Estimates, from a fitted model

For each compound: ML-estimated ε_0; ML-estimated atomic volume Ω [Å³]; ML-estimated thermal expansion coefficient [10⁻⁶/K]; ML-estimated bulk modulus B [GPa]; ML-estimated thermal conductivity [W/(cm K)]
Sn$_{0.52}$Pb$_{0.48}$Se, 180 27.7 20.0 48.3 0.0094
La$_{2}$MgS$_{0.15}$O$_{3.85}$, 27 14.10 11.9 126 0.0303
Zr$_{0.71}$Ti$_{0.29}$O$_{2}$ (P4$_{2}$/nmc), 44 11.07 9.9 171 0.0343
TaNaSe$_{3}$ (P222$_{1}$), 25 24.3 20.9 32.8 0.0082
Ga$_{3}$Mn$_{2}$Ca$_{4}$As$_{3}$O$_{20}$, 13 12.36 7.5 100 0.0202
Pb$_{0.47}$Sn$_{0.53}$O, 22 18.54 17.2 31.0 0.0299
Ba$_{2}$InNb$_{0.4}$Ta$_{0.6}$Mo$_{0.02}$O$_{6.06}$ (Fm$\bar{3}$m), 30 14.24 8.3 151 0.0322
Cd$_{6}$Ta$_{4}$GeO$_{18}$, 31 12.58 8.4 154 0.0154
TaEuSiS$_{6}$, 15 22.3 11.0 45.4 0.0163
Fe0.8Y0.2VO4, 16 12.75 5.5 106 0.0357
Cd$_{3}$Nb$_{2}$MgO$_{9}$ (P$\bar{3}$m1), 25 12.04 8.9 151 0.0221
HoZnLi$_{2}$O$_{4}$, 12 11.28 12.8 110 0.0391
Ti$_{2}$NaBO$_{6}$, 41 11.06 8.0 134 0.0301
Li$_{2}$Eu$_{1.65}$K$_{0.35}$Nb$_{3}$O$_{10}$, 39 12.40 11.3 126 0.0193
LaAsSe$_{4}$, 14 27.4 13.5 36.7 0.0110
Zr$_{2}$LiAs$_{3}$O$_{12}$ (P2$_{1}$/c), 10 14.42 3.6 80 0.0371
LiH$_{9}$O$_{5}$, 6.2 7.58 27.0 24.3 0.0185
Ta$_{3}$CrCa$_{3}$O$_{12}$, 24 12.31 8.0 142 0.0180
Hf$_{0.9}$Nd$_{0.1}$S$_{1.943}$, 24 22.8 10.2 43.9 0.0334
Sc$_{3}$BiSr$_{4}$O$_{10}$, 29 14.62 9.5 111 0.0148
CaZr0.05Ti0.95O3, 250 11.30 12.9 173 0.0342
BiCrS3, 37 20.4 11.8 54 0.0103
LuBSb$_{2}$O$_{8}$, 11 11.80 6.2 139 0.053
Ga$_{4}$Eu$_{3}$P$_{6}$, 15 22.4 9.5 65 0.0456